ML-r²SCAN predicts that Y3Mg2AgAu2Si [Amm2] has a bulk modulus of 82 GPa.
ML-r²SCAN gives La2MoSb4V4Zr4 [C2] a bulk modulus of 94 GPa.
ML-r²SCAN gives BaO6SeW [P312] a bulk modulus of 71 GPa.
ML-r²SCAN predicts that In2Mg3V4 [P-3m1] has a bulk modulus of 73 GPa.
ML-r²SCAN predicts that AuIn4Zn [P4/mmm] has a bulk modulus of 59 GPa.
ML-r²SCAN gives Ba5Ge11Sc3Y9 [Ima2] a bulk modulus of 51 GPa.
ML-r²SCAN gives CS2Sc3 [C2/m] a bulk modulus of 121 GPa.
ML-r²SCAN predicts that Au2In7LaLu3 [P4/mmm] has a bulk modulus of 70 GPa.
ML-r²SCAN predicts that Ta3Sn12Hg2Pd47 [P4/mmm] has a bulk modulus of 172 GPa.
ML-r2SCAN+U+rVV10 predicts that Li3Ni4SbO8 [C2/m] has a bulk modulus of 131 GPa.
ML-r2SCAN+rVV10 predicts that C10H9ClAs4S [P-1] has a bulk modulus of 11 GPa.
ML-r²SCAN predicts that Ag2HfNi4P4 [Pm] has a bulk modulus of 147 GPa.
ML-r²SCAN predicts that Dy3Sn2Al7 [R-3m] has a bulk modulus of 80 GPa.
ML-r²SCAN gives Bi4Cu3HgO12 [P1] a bulk modulus of 94 GPa.
ML-r²SCAN predicts that Ir4Se [P-421c] has a bulk modulus of 170 GPa.
ML-r2SCAN+rVV10 gives H7MnN7OSn7 [Cc] a bulk modulus of 34 GPa.
ML-r²SCAN predicts that AgAu2SiSr [P4/mmm] has a bulk modulus of 74 GPa.
ML-r²SCAN predicts that CoFeMn2N4 [I-4] has a bulk modulus of 171 GPa.
ML-r²SCAN gives Bi2CaO6Zr [R3] a bulk modulus of 63 GPa.
ML-r²SCAN gives MoN7Ta6 [P-62m] a bulk modulus of 329 GPa.
ML-r²SCAN gives Ca2TaN3 [C2/c] a bulk modulus of 99 GPa.
ML-r²SCAN gives BaBeCaO4 [I4mm] a bulk modulus of 102 GPa.
ML-r²SCAN gives CMg2Ru2Sr [P4/mmm] a bulk modulus of 89 GPa.
ML-r2SCAN+rVV10 gives Ca4P3 [I-43d] a bulk modulus of 54 GPa.